Tc in Ru at 800 K / ML-r2SCAN / grain-boundary segregation free energy ΔG<sub>seg</sub>: -0.10 eV
I solute in Rh at 900 K / ML-r2SCAN / grain-boundary segregation free energy ΔG<sub>seg</sub>: -1.27 eV
Pd solute in Al at 400 K / ML-r2SCAN / grain-boundary segregation free energy ΔG<sub>seg</sub>: -0.40 eV
Ta solute in Al at 700 K / ML-r2SCAN / grain-boundary segregation free energy ΔG<sub>seg</sub>: -0.31 eV